| Crystal | Functional | Remark | Result |
|---|---|---|---|
| Mo host with Se solute at T = 850 K | ML-DFT (r2SCAN) | - | GB segregation free energy -1.42 eV |
| TaB₂(101̄2)/cubic GeTe(100) contact | ML-r2SCAN+rVV10 with HSE06 band edges | this method failed a lab check | electron barrier height 0.31 eV |
| Pb₂ZrTiO₆(110) [perovskite (100)]/trigonal La₂O₃(0001) heterostructure | ML-r2SCAN+rVV10 with HSE06 band edges | - | valence-band offset (Pb₂ZrTiO₆ minus La₂O₃) 0.41 eV |
| film of Ho₂Ti₂O₇ on GaN | ML-r2SCAN with hybrid band edges | a learned potential made the glass; this method failed a lab check; 4f levels left out | conduction-band offset (Ho₂Ti₂O₇ minus GaN) 1.05 eV |